Machine-learning estimates, not calculations

ML-r2SCAN+rVV10 predicts that the Nb3Sn(111) [Pm-3n]/ZrO2(101) [P4_2/nmc] interface (remark: this method failed a lab check: work of separation) has a work of separation of 1.78 J/m². ML-r2SCAN+rVV10 predicts that the PdF4(010) [Fdd2]/AgLaOS(001) [P4/nmm] interface has a work of separation of 1.75 J/m².